Rough figures, taken from calculations and perturbed at random.

For reference, the approximate HSE06 energy at the top of the highest solute-atom jump for Zr migration by the vacancy mechanism in SnO2 (P42/mnm, rutile, on Sn's site, paired with a vacancy of Sn, charge -4) is about 3.61 eV.
Result for an aluminum–fluorine defect pair (Al_Sc–F_O) in cubic Sc2O3 (Ia-3, No. 206), approximate r²SCAN level, (+1/0) defect level above the top of the valence band: about 3.80 eV.
Property: ΔEm for 3D migration; system: Pd migration by the interstitial mechanism in Sc2O3 (Ia-3, bixbyite, charge +2, unpaired electrons: 2) (remark: If the spin changes on the way, to 0 unpaired electrons, the barrier in r2SCAN could be as low as 1.37 eV; If the spin changes on the way, to 0 unpaired electrons, the barrier in HSE06 could be as low as 1.28 eV); approximate r²SCAN value: about 1.9 eV.
In approximate r²SCAN, the ΔEm for 3D migration associated with migration of the argon interstitial in O3 Sc2 (Ia-3, No. 206, bixbyite, q=0) is 2.2 eV.
Entry for H_i at the Si0.5Ge0.5/Si(111) heterointerface (0.65×10¹⁴ per cm²) (remark: the alloy is an ordered stand-in): approximate r²SCAN segregation energy E_seg from the Si0.5Ge0.5 interior = 0.0 eV.
Q: What is the approximate HSE06 migration barrier in the (0 0 1) plane for vacancy-assisted diffusion of substitutional silicon on zinc sites in O1 Zn1 (P6_3mc, No. 186, wurtzite, q=0)? A: 2.79 eV.
